Predictions of a model fitted to DFT for real and hypothetical materials:

According to ML-r²SCAN, a (10-11)-oriented surface of Rh5Ga5Sb (space group No. 156) has a surface energy σ of 1.21 J/m². At the ML-r2SCAN+U level, Sr2NaPO5 (space group No. 14) shows an E_f of -2.99 eV atom⁻¹. At the ML-r2SCAN+rVV10 level, a (001)-oriented surface of Sr5Ir4Au4Cl2F4 (space group No. 139) shows a vacuum work function of 4.16 eV. According to ML-r2SCAN+U, K2NiO3 (space group C2) (remark: without LO-TO splitting) has a highest-frequency Γ mode without LO–TO splitting of 739 cm⁻¹. According to ML-HSE, Zr2TiSe3S6 (space group No. 8) has an optical dielectric constant of 8.9. At the ML-r2SCAN and HSE06 level, Tl2MnCu(SeO2)6 (space group No. 69) shows a static relative permittivity of 14.8. According to ML-r2SCAN+rVV10 with HSE06 band edges, P42/mnm MoO2(100) on Ima2 Ca2Ga2O5(010) (remark: this method failed a lab check) has an Ec − EF at the interface of 1.37 eV. According to ML-r²SCAN, a dilute solid solution of tin in zirconium (space group No. 194) has an E_sol relative to the pure solute element of -1.29 eV.